a-HfO₂-La₂O₃-TiO₂-ZrO₂ (molar ratio 51.9:23.5:13.6:11.1) by ML-r2SCAN+rVV10 (remark: a learned potential made the glass) -> density ρ 7.2 g/cc
amorphous Ti80Lu14Si6 oxide by ML-r2SCAN+rVV10 (remark: a learned potential made the glass) -> density ρ 4.7 g/cc